# Machine-learning estimates for materials that may not exist (not simulated directly)

When YWBiO6 in P2/c is calculated with ML-DFT-r2SCAN, the formation energy per atom is -2.53 eV/atom.
When MgBe2Se3 in Cc is calculated with ML-r2SCANh, the formation energy per atom is -1.12 eV/atom.